Estimated by a model fitted to DFT

| Compound | Space group | System | Functional | Migration barrier [eV] |
|---|---|---|---|---|
| SiC | F-43m | migration of interstitial Fe, 3C, charge +1 | estimated r2SCAN | 2.43 |